Estimates, from a fitted model

# ML-estimated Debye θ [K]; ML-estimated bulk modulus [GPa]
Ho-Ni-Rh compound Ho$_{2.4}$Ni$_{2.6}$Rh, 252 111
ErSi$_4$Rh$_4$, 428 195
La-Co compound La$_6$Co$_{23}$, 255 103
TlSiCuTe$_3$, 154 27.7
GeAlPd$_2$ [Fm$\bar{3}$m], 221 147
Mg0.86Hg0.14Se, 245 53
NaHCl2, 244 15.1
AgGe2P3, 344 80
Ti$_{2.55}$Cr$_{0.45}$C$_2$Ge, 656 184
Al$_{20}$Mo$_4$Se (aluminum molybdenum selenide), 481 114
SeW2B, 300 139
Cs$_2$CaSmH$_7$ (cesium calcium samarium hydride), 238 22.9
Cs2VF8, 159 13.4
Ba-Ir compound Ba$_7$Ir$_3$, 113 22.6
CuInS$_{0.6}$Se$_{2.4}$Zn, 239 60
EuO3, 333 101
ordered In$_{0.5}$Al$_{0.5}$Ni, 344 141
InGa$_2$Sb$_3$ (indium gallium antimonide), 242 54
LaCoSi$_3$ (lanthanum cobalt silicide), 456 109
Fe$_2$As$_3$H$_6$Pd$_2$NO$_{11}$, 300 42.9
Hg$_2$GaSe$_4$Cu [I$\bar{4}$], 189 56
Re$_3$Ni$_{0.1}$B$_{0.9}$ (rhenium nickel boride), 380 386
EuB3Pd [I4mm], 384 127
BaCrFeP2, 355 68
SmP₃Cu₅, 328 114
Gd-Cu compound Gd$_3$Cu$_4$, 200 66
Ca$_2$CoP$_2$ (calcium cobalt phosphide), 376 64
LaNi2P1.01Ge0.99, 372 122
Lu$_2$HfO$_5$ (lutetium hafnium oxide), 386 153
La$_6$MgSn$_{1.9}$Hf$_{0.1}$S$_{14}$ [P3], 272 57
CuEr5Sn3, 235 70
La-Y-Li-Zn compound LaYLi$_2$Zn, 219 34.7